Approximate values from a learned model for possibly hypothetical materials (not calculations):

trigonal Mg3Nb6O11(01-12)/rhombohedral CuAlO2(01-12) by ML-r²SCAN+rVV10 (remark: this method failed a lab check) => work of separation W_sep 1.59 J m⁻²
cubic Pd3Pt2 intermetallic in Fm-3m, (211) slab by ML-r²SCAN => vacuum work function 5.10 eV
monoclinic yttrium tantalum technetium oxide Y11Ta4TcO28 in P21 by ML-r²SCAN => bulk modulus B 159 GPa
Ni4B3/ZnO(000-1) Schottky contact by ML-r²SCAN with HSE06 band edges (remark: this method failed a lab check) => n-SBH -0.19 eV
a-SiO2-TiO2 (molar ratio 52:48) by ML-r²SCAN (remark: a learned potential made the glass) => dielectric constant κ (static) 9.0
monoclinic Mg3ScNi3Hg2 intermetallic in C2/m by ML-r²SCAN => estimated band-gap energy 0.00 eV
orthorhombic CaB2O4(001) with a hexagonal NbAu2(10-10) overlayer by ML-r²SCAN+rVV10 with HSE06 band edges (remark: this method failed a lab check) => n-SBH 2.08 eV
monoclinic mercury gallium sulfide Hg3Ga2S6 in C2 by ML-r²SCAN+rVV10 => effective hole mass 1.00 m_e
In0.1875Al0.8125As0.3125P0.6875/In0.25Ga0.75As heterojunction (substrate: Ge(001)) by ML-HSE06+SOC (remark: this method failed a lab check) => conduction band discontinuity ΔE_c (positive if higher in In0.25Ga0.75As) -0.20 eV
rhombohedral ordered Sn0.25Ge0.75S in R3, neutral S vacancy (V_S), S-rich by ML-r²SCAN => formation enthalpy 2.15 eV
rhombohedral Al2OSe in R3m, neutral Se vacancy (V_Se), Se-rich by ML-r²SCAN => formation enthalpy 3.35 eV
orthorhombic bismuth copper titanium oxide BiCuTiO4 in Aem2 by ML-r²SCAN+rVV10 => estimated band-gap energy 1.10 eV
triclinic F15N16 in P-1 by ML-r²SCAN+rVV10 => bulk modulus B 11.5 GPa
NaSbO3/LaScO3 heterojunction (substrate: NdGaO3(001)) by an ML model of a dielectric-dependent hybrid+SOC (remark: this method failed a lab check) => conduction band discontinuity ΔE_c (positive if higher in LaScO3) 3.54 eV
monoclinic C16MnPt7(001) surface in Cm by ML-r²SCAN => surface energy 0.99 J m⁻²
monoclinic Mg4S6Si in Cc by ML-r²SCAN+rVV10 => electron effective mass m* 0.41 m_e